Estimates, from a fitted model

# ML-estimated bulk modulus B [GPa]; ML-estimated volume per atom V₀ [Å³]; ML-estimated Debye temperature [K]; ML-estimated melting point T_m [K]
Fe$_4$BaO$_6$, 120, 12.65, 410, 1700
PrInBi$_2$ intermetallic, 55, 29.6, 155, 1000
RhNa$_2$O$_3$, 90, 11.15, 420, 1200
Ba$_{0.92}$Ni$_4$Sb$_{5.6}$Sn$_{6.4}$ (space group Im$\bar{3}$, No. 204), 80, 23.1, 265, 1100
FeClTe, 30, 23.3, 203, 950
YbNiGe3, 90, 17.76, 275, 1200
Sr$_9$In$_7$O$_{24}$, 120, 14.50, 384, 1800
P0.36Sb1.64O3, 29, 16.03, 257, 890
Si$_{0.64}$Sb$_{0.36}$Ru, 190, 14.69, 401, 1700
SC5ClO5 (space group Pnma), 12, 14.72, 233, 440
Ba$_5$K$_3$As$_3$Se$_7$S$_4$, 25, 30.7, 182, 1200
Zn$_9$Li$_3$P$_7$, 67, 17.04, 419, 1400
Er2SrAl2O7, 180, 11.13, 583, 2100
NbFeCa$_2$O$_6$ (space group P2$_1$/c, No. 14), 170, 11.69, 561, 2100
K1.6Na0.4MgC2O6, 55, 12.22, 455, 1000
SrBaAs$_4$Fe$_4$, 68, 19.85, 287, 1600